# ML estimates for materials that may not exist

formula  symmetry  method  magnetic moment [μ_B/atom]
Cd3Ag  #123  ML-r2SCAN meta-GGA  0.00
CrTl3Br6  #14  ML-r²SCAN+U+rVV10  0.27